Neural-network predictions (not simulated directly):

At the ML-r²SCAN+rVV10 level, amorphous Zr81Ag19 oxide (remark: a learned potential made the glass) shows a formation energy relative to the pure elements of -3.34 eV/atom.